Surrogate-model predictions

[surrogate HSE06] 4H-SiC, Ga on C's site next to interstitial N (remark: shallow levels aren't counted): transition level for 0/-1 relative to the VBM = 2.29 eV